Estimates, from a fitted model

Columns: ML-estimated band-gap energy [eV]; ML-estimated thermal conductivity k [W/(m K)]; ML-estimated temperature of fusion [K]
K1.98Cs0.02VCu2Se4: 1.45, 1.11, 1116
MgTi2P1.2As0.8O10 (P21/c): 3.36, 3.08, 1422
Y2CdTe4: 1.19, 1.37, 1533
Sm2TeO6: 4.03, 3.14, 2190
Ba2Zn3Lu4Te12Hg: 1.10, 0.56, 1343
Sr2CrO6Cl: 2.49, 1.84, 1205
NaLaP4O12: 7.76, 2.34, 1191
NaGaGe3O8: 4.89, 2.90, 1428
BaCuGdS0.85Se2.15: 2.03, 1.13, 1545
K2Cd3Ge2S8: 2.91, 1.04, 1077
Nd0.47Gd0.53VO4: 3.54, 6.0, 1923
SrCoSO: 1.38, 2.60, 1721
ZnP5HO14: 7.15, 2.10, 826
Li2B4Pb2SeO8: 3.45, 1.70, 1101
CsPbI1.06Cl1.94: 2.39, 0.320, 799
CaCu2Se2: 2.04, 1.54, 1447